Machine-learning estimates, not calculations

ML-r2SCAN predicts that interstitial He atoms, q = 0 in ZrO2 (P42/nmc) (tetragonal) has a migration enthalpy of 1.22 eV.
estimated HSE06 predicts that interstitially diffusing S, q = +2 in Cu2O (Pn-3m) (cuprite) has a hopping barrier for long-range diffusion of 0.89 eV.
ML-predicted HSE06 predicts that the -2 state of Ni(Al) diffusing via V(Al) in Al2O3 (C2/m) (θ-phase) has an energy barrier for diffusion (excluding formation) of 2.72 eV.
ML-predicted HSE06 gives Na_Si bound to a nearest-neighbour Si vacancy carrying total charge -2 in Si (Fd-3m) (diamond-cubic) a rate-limiting migration barrier of 2.28 eV.
estimated r2SCAN gives migration of interstitial tin in Y3Al5O12 (Ia-3d) (garnet, charge +2) a long-range migration barrier of 1.13 eV.
ML-HSE06 predicts that Ba on Sn moving with a neighbouring V_Sn in charge state -6 in SnO2 (P42/mnm) (rutile) has a long-range migration barrier of 2.8 eV.
ML-estimated r2SCAN gives Mg interstitial [+2] in SiC (P63mc) (4H) a kinetic barrier to long-range diffusion of 2.41 eV.
ML-predicted r2SCAN gives the interstitial I atom in charge state -1 in fluorite CaF2 a migration energy of 1.03 eV.
ML-r2SCAN predicts that Mn in interstitial configuration [+2] in HfSiO4 (I41/amd) (zircon-type) has an energy barrier for diffusion (excluding formation) of 0.41 eV.
ML-estimated HSE06 gives the -1 state of vacancy-assisted Ta on Ga sites (with V_Ga) in zinc-blende GaSb a migration enthalpy of 1.9 eV.
ML-estimated r2SCAN predicts that migration of interstitial Fe in Sc2O3 (Ia-3) (bixbyite, charge +3) has a migration enthalpy of 1.62 eV.
surrogate HSE06 gives N migration by the interstitial mechanism in SrTiO3 (I4/mcm) (tetragonal, charge +1) a migration barrier of 1.47 eV.
ML-predicted r2SCAN predicts that La substituting N and migrating via a N vacancy in rock-salt ZrN has a rate-limiting migration barrier of 3.93 eV.
ML-estimated r2SCAN predicts that fluorine migration by the interstitial mechanism in TiO2 (P42/mnm) (rutile, charge -1) has a rate-limiting migration barrier of 0.6 eV.
ML-predicted r2SCAN predicts that vacancy-mediated Fe_Zn (V_Zn partner), q = -2 in ZnSe (zinc-blende) has a diffusion barrier of 1.42 eV.
ML-predicted r2SCAN predicts that B on interstitial sites, q = -1 in In2O3 (bixbyite) has a long-range migration barrier of 1.94 eV.
estimated r2SCAN gives mobile interstitial Sc in the +3 charge state in ZnTe (F-43m) (zinc-blende) a migration energy of 1.15 eV.
ML-estimated r2SCAN predicts that mobile interstitial Br in the -1 charge state in α-quartz SiO2 has a migration barrier of 0.24 eV.